Machine-learning estimates, not calculations

formula, functional, remark, work of separation [J m-2]
Cu(001) on LaGaO3(010) (orthorhombic perovskite structure), surrogate r2SCAN+rVV10, this method failed a lab check: a work of adhesion's change between two substrates, 1.9